Rough figures, taken from calculations and perturbed at random

| Crystal | Symmetry | Case | Theory | Remark | Result |
|---|---|---|---|---|---|
| wurtzite AlN | P63mc | V_Al defect next to Y at a site normally held by Al | approximate HSE06 | Y_Al–v_Al can rearrange into a lower defect | transition level above valence band (0/-1) 1.59 eV |
| cuprite Cu2O | - | vacancy on the Cu site | approximate HSE06 | the host may rearrange around v_Cu(0) | E(0/-1) − E_VBM 0.29 eV |
| α-Al2O3 | - | Ge_Al-N_O complex | approximate HSE06 | Ge_Al–N_O(+4) may not be converged | +4/+2 ionization level above the VBM 0.19 eV |
| β-Si3N4 | - | Hf on Si's site | approximate HSE06 | some electrons of Hf_Si(-2) may be the host's own | location of ε(-1/-2) above the valence band edge 5.31 eV |
| diamond cubic Si | Fd-3m | interstitial Si | approximate HSE06 | - | energy of the +2/0 transition above the valence band top 0.42 eV |
| monoclinic HfO2 | - | niobium in place of one hafnium atom beside aluminum on the hafnium site | approximate HSE06 | - | E(0/-1) − E_VBM 4.07 eV |
| fluorite CaF2 | - | complex of a calcium vacancy and the fluorine vacancy | approximate HSE06 | the host may rearrange around v_Ca–v_F(+2); a lower state of v_Ca–v_F(+2) may be missing; the host may rearrange around v_Ca–v_F(+1) | thermodynamic charge transition level (+2/+1) from the valence band 1.12 eV |
| wurtzite GaN | P63mc | one N atom in an interstitial position with substitutional B on the Ga site as its nearest neighbour | approximate HSE06 | - | +1/0 thermodynamic level (from VBM) 1.26 eV |
| 4H-SiC | - | B on Si's site next to a vacancy of Si | approximate HSE06 | B_Si–v_Si(+1) can rearrange into a lower defect; B_Si–v_Si(0) can rearrange into a lower defect; B_Si–v_Si can rearrange into a lower defect; at or just beyond a band edge in HSE06 | +1/0 level, VBM-referenced -0.28 eV |